Neural-network predictions

Formula & Symmetry & System & Functional & Remark & Result \\
\hline
Ag2NiP2O7 & No. 136 & (001) face, from the bulk band edges & ML-r2SCAN & - & ionization potential 5.41 eV \\
amorphous Fe66N15Nb19 & - & - & ML-r2SCAN & a learned potential made the glass & formation energy -0.04 eV/atom \\